Machine-learning estimates, not calculations

{"formula": "ZnSe (111)B covered by Mo₂GaC (0001)", "xc": "surrogate r2SCAN+rVV10", "remark": "this method failed a lab check: work of separation", "ideal work of separation (W_sep) [J/m²]": 2.68}